Formula	Functional	Remark	Effective work function [eV]
AlCu/Al2O3, with 4.5 interfacial O atoms per nm²	ML-r2SCAN meta-GGA	a learned potential made the glass; this method failed a lab check	4.04
crystalline W3Au/HfO2, with 2 interfacial O atoms per nm²	ML-r2SCAN meta-GGA	a learned potential made the glass; this method failed a lab check	4.32
Nb3Y/ZrO2	ML-r2SCAN meta-GGA	a learned potential made the glass; this method failed a lab check	3.62
IrZn/SiO2	ML-r2SCAN meta-GGA	a learned potential made the glass; this method failed a lab check	3.99
Ba3Ca/ZrO2	ML-r2SCAN meta-GGA	a learned potential made the glass; this method failed a lab check	3.55
crystalline MoTaC2/Al2O3, with 4.5 interfacial O atoms per nm²	ML-r2SCAN meta-GGA	a learned potential made the glass; this method failed a lab check	4.26
largely disordered Be3Ni/HfSiO4	ML-r2SCAN meta-GGA	a learned potential made the glass; this method failed a lab check	4.10
IrSi on amorphous ZrO2	ML-r2SCAN meta-GGA	a learned potential made the glass; this method failed a lab check	4.13